Output of a DFT surrogate for known or invented materials (not first-principles results)

| crystal | symmetry | method | Poisson ratio |
|---|---|---|---|
| tetragonal intermetallic CuGa4 | I4/mmm, tetragonal | ML-r²SCAN | 0.354 |
| trigonal MgAgTe2Al2 | P-3m1, trigonal | ML-r²SCAN | 0.342 |
| rhombohedral TaW4Se10 (tantalum tungsten selenide) | R3m, rhombohedral | ML-r²SCAN+rVV10 | 0.229 |
| SiMnRh2 | P4/mmm | ML-r²SCAN | 0.314 |
| Ba3Cu4Ge4 | Immm | ML-r²SCAN | 0.289 |
| monoclinic NdSO5H | P21/c, monoclinic | ML-r²SCAN | 0.305 |
| monoclinic HfZr2Pd4As4 (hafnium zirconium palladium arsenide) | Pm, monoclinic | ML-r²SCAN | 0.316 |
| MnNiIrCS | Cm | ML-r²SCAN | 0.315 |
| tetragonal NiLu2O4 (nickel lutetium oxide) | P4122, tetragonal | ML-r²SCAN+U | 0.329 |
| tetragonal intermetallic NiRhSn4 | P4/mmm, tetragonal | ML-r²SCAN | 0.330 |
| trigonal MgTeIrSe6 | P-31c, trigonal | ML-r²SCAN | 0.287 |
| tetragonal In2CuAsSe2 | I-4m2, tetragonal | ML-r²SCAN | 0.323 |
| La4PNCl | R-3m | ML-r²SCAN | 0.289 |
| cubic intermetallic Lu6Mn23 | Fm-3m, cubic | ML-r²SCAN | 0.158 |
| orthorhombic intermetallic Pt3Zn5 | Cmmm, orthorhombic | ML-r²SCAN | 0.346 |
| monoclinic KNa2BiI6 (potassium sodium bismuth iodide) | C2, monoclinic | ML-r²SCAN+rVV10 | 0.293 |